Surrogate-model predictions

ML-predicted r²SCAN+rVV10 predicts that NiAl(110) on NiGe(011) (MnP structure) (remark: this method has passed no lab check, and failed one on pairs that react) has a work of separation (WoS) of 2.55 J/m2.
ML-predicted r²SCAN+rVV10 gives Fm-3m CrN(100) on I41/amd TaBO4(100) a work of interfacial separation of 1.69 J/m2.
ML-predicted r²SCAN+rVV10 predicts that W(110) (Pm-3n)/monoclinic BaBiO3(10-1) (remark: this method failed a lab check: work of separation) has a work of interfacial separation of 3.7 J/m2.
ML-predicted r²SCAN+rVV10 gives I4/mcm Co2B(110) on I41/a BaMoO4(101) (remark: this method failed a lab check: work of separation) a work of interfacial separation of 1.12 J/m2.